Calculated results with some random noise added

Q: What does approximate HSE06 hybrid DFT give for a silicon dopant on a zirconium site adjacent to an oxygen self-interstitial (Si$_\text{Zr}$–O$_\text{i}$) in monoclinic ZrO$_{2}$ (remark: the host may rearrange around Si_Zr–O_i(+2))?
A: The (2+/+) charge transition level above the VBM is 0.88 eV.